compound & space group & case & method & work function [eV] \\
\hline
(11-20) hexagonal HgNiSe$_2$ surface & P6$_3$/m & - & ML-r²SCAN+rVV10 & 5.15 \\
(221) cubic TaW$_2$Co surface & Fm-3m & - & ML-DFT (PBEsol) & 4.33 \\
(001) tetragonal Mg$_2$Nb$_7$MoO$_{10}$ surface & I4$_1$/amd & - & ML-r2SCAN meta-GGA & 3.05 \\
(10-14) rhombohedral Ce$_2$InTe surface & R-3m & - & ML-r2SCAN meta-GGA & 3.32 \\
(0001) rhombohedral Ba$_2$Rh$_3$Ge surface & R-3m & - & ML-r2SCAN meta-GGA & 2.06 \\
(0001) rhombohedral Sr$_2$Pt$_3$Sn surface & R-3m & - & ML-r2SCAN meta-GGA & 2.44 \\
La2TaC2As & P-3m1 & (11-23) surface & ML-r2SCAN meta-GGA & 2.91 \\
(001) tetragonal NaGaGe surface & P4/nmm & - & ML-r²SCAN+rVV10 & 2.43 \\
(100) tetragonal CaCo$_2$Sb$_2$ surface & P4/mbm & - & ML-r2SCAN meta-GGA & 3.83 \\
(112) tetragonal Ca$_5$Ga$_2$Sb surface & I4/mcm & - & ML-r2SCAN meta-GGA & 2.57 \\
HgGeSb2 & I4/mcm & (111) surface & ML-r²SCAN+rVV10 & 4.47 \\
UZr2S & P42/n & (110) surface & ML-r2SCAN meta-GGA & 3.12 \\